compound  method  unrelaxed W_sep [J m⁻²]
bismuth(01-12)/ML α-In2Se3 (tetrahedral indium down) junction  ML-r2SCAN+rVV10  0.28
magnesium(0001)/ML bismuth oxyiodide junction  ML-r2SCAN+rVV10  0.25
monolayer ZrNCl on Pb(100)  ML-r2SCAN+rVV10  0.28
CuZn(110)/ML molybdenum disulfide junction  ML-r2SCAN+rVV10  0.66
monolayer WSi2N4 on IrTe2  ML-r2SCAN+rVV10  0.29
hafnium(0001)/ML MoSSe (Se side down) junction  ML-r2SCAN+rVV10  2.12
titanium(10-11)/ML platinum disulfide junction  ML-r2SCAN+rVV10  6.59
zirconium silicon selenide/ML palladium diselenide junction  ML-r2SCAN+rVV10  0.27